Properties predicted by machine learning for materials that may not exist:

ML-DFT (r2SCAN) run on ThPt3 in P63/mmc finished: elastic modulus c11 = 268 GPa
ML-r2SCAN+rVV10 run on Gd8Al3NiPt4 in R3m finished: elastic modulus c11 = 123 GPa